Estimated by a model fitted to DFT

YB-terminated aluminium diboride-structured YB2(11−21)–La(111) interface
functional: ML-r2SCAN+rVV10
remark: this method has passed no lab check, and failed one on pairs that react
work of separation W_sep: 2.5 J m-2

R-3m Ti5Al2C3(0001) on P4/mmm FePd(101)
functional: ML-r2SCAN+rVV10
work of separation W_sep: 4.5 J m-2

Ta2C(0001) deposited on hexagonal C(0001)
functional: ML-r2SCAN+rVV10
work of separation W_sep: 1.2 J m-2

CaGeN2(100) deposited on BaO2(110)
functional: ML-r2SCAN+rVV10
work of separation W_sep: 1.2 J m-2

Ta2Si(112) deposited on Ti3O(0001)
functional: ML-r2SCAN+rVV10
work of separation W_sep: 4.8 J m-2

Cu(100) deposited on Ge2Sb2Te5(0001)
functional: ML-r2SCAN+rVV10
remark: this method failed a lab check: work of separation
work of separation W_sep: 1.2 J m-2

Ti2GaN(10-10) deposited on Cu2GeTe3(010)
functional: ML-r2SCAN+rVV10
work of separation W_sep: 1.2 J m-2

Pd2Si(11-21) deposited on LaZn5(0001)
functional: ML-r2SCAN+rVV10
work of separation W_sep: 2.8 J m-2